| Compound | Theory | Remark | n-type barrier height [eV] |
|---|---|---|---|
| film of ScPd₂Ga on diamond (100) | ML-r²SCAN with HSE06 band edges | this method failed a lab check | 4.27 |
| film of VRh₃ on 4H-SiC (0001) | ML-r²SCAN with HSE06 band edges | this method failed a lab check | 1.77 |